Rough figures, taken from calculations and perturbed at random

Within approximate r2SCAN, diffusion of interstitial O in boron nitride (BN) [P6<sub>3</sub>/mmc] (hexagonal, doubly negative) is found to have a migration energy in the (0 0 1) plane of 0.2 eV.